Estimates from a network trained on simulations for possibly hypothetical materials:

1. CaCoN in P4/mmm: ML-r²SCAN P-wave velocity VP 6.68 km s⁻¹
2. W5B4C3 in P-6m2: ML-r²SCAN (remark: probably metallic, and in good metals electrons carry most of the heat) minimal lattice thermal conductivity (k_min) 1.88 W m-1 K-1
3. V5Pd25Te8 in C2/m: ML-r²SCAN width of the hyperbolic region 0.000 eV
4. La3Cu2Al7 in R-3m: ML-r²SCAN resistivity–mean free path product along the worst axis 24.2 ×10⁻¹⁶ Ω m²
5. Zr6Ru7Al16 in Fm-3m: ML-r²SCAN ε2 at 633 nm 18.1
6. Li2LaAlTe4 in P2/m: ML-r²SCAN+rVV10 energy separation between the two highest valence bands 0.093 eV
7. MgB2C2 in Pnnm: ML-HSE06 optical birefringence 0.669
8. Gd2Si2O7 in P1: ML-r²SCAN μ_0M_s 0.013 T
9. Ra3Sc4Rh2Se12 in I422: ML-HSE06 estimated smallest same-k valence-to-conduction gap with SOC 1.40 eV
10. Co3S4O10Cl2 in C2/m: ML-r²SCAN+U mean-field transition temperature TMF 23.6 K
11. Sr32Ge15B in R-3m: ML-r²SCAN magnetic moment per atom 0.039 μB per atom
12. K3NaMg2F9 in P-3m1: ML-r²SCAN rms Fermi velocity ⟨v_F²⟩^(1/2) 0.760 ×10⁵ m/s
13. K2Sn3Ru2Rh4 in P21/m: ML-r²SCAN −ε′/ε″ (633 nm) 0.12
14. MnCoHg4Se5 in Pca21: ML-r²SCAN+rVV10 elastic constant C11 59 GPa
15. SrZn30FeO32 in P4/mmm: ML-r²SCAN+U energy offset of the next same-spin conduction band 1.63 eV
16. SrCe3Cu2 in Cmmm: ML-r²SCAN ε2 at 633 nm 15.3
17. Ga4IrAg in P4/mmm: ML-r²SCAN elastic constant C66 24.8 GPa
18. BaPdZn11 in C2/m: ML-r²SCAN imaginary part of the dielectric constant due to interband transitions at 1 eV 50.0
19. HfTiSiGe in P4/nmm: ML-r²SCAN density of states at the Fermi energy 0.341 per eV per atom
20. KEuPtS4 in P21: ML-HSE06 optical birefringence 0.897
21. BaBiO2I in Cmcm: ML-r²SCAN average LO phonon energy 32.6 meV
22. Lu3Mn4B4C3 in I4/mmm: ML-r²SCAN elastic constant C12 115 GPa
23. Ac3VBi9S19 in C2221: ML-r²SCAN+rVV10 splitting between the top valence band and the next same-spin band 0.110 eV
24. Pa-3 CuS2(110) on Fm-3m Th(100): ML-r²SCAN+rVV10 work function difference (film minus the substrate) 1.80 eV